# Values estimated by a neural network for materials that may not exist (not first-principles results)

Compound, Symmetry, Theory, Result
La2TeO6, "P212121, #19", ML-r2SCAN, hydrostatic bulk modulus 114 GPa
KBa2AgAu2, "P21/m, #11", ML-r2SCAN, universal anisotropy index 0.54
Ba2As3GaGe4, "P-4m2, #115", ML-r2SCAN, interband ε2 (5 eV) 8.5
Sb3S2O8F11, P21/m, ML-r²SCAN+rVV10, minimum lattice thermal conductivity 0.584 W/(m K)
Zr3Nb3CoAs2, "P-62m, #189", ML-r2SCAN, volume 17.8 Å³ per atom
LiRu3, "P-3m1, #164", ML-r2SCAN, daylight through a 10 nm film 11.1 %
Sr6Ca5Si2Te4Se4, "P-1, #2", ML-r²SCAN + spin-orbit coupling, conduction spin splitting coefficient α 0.0000 eV Å
"junction between Ga0.625Al0.375P and Al0.1875Ga0.8125As0.625P0.375, coherently strained to (001)-oriented GaAs0.625P0.375", -, ML-HSE06 + spin-orbit coupling, predicted second layer's gap 1.98 eV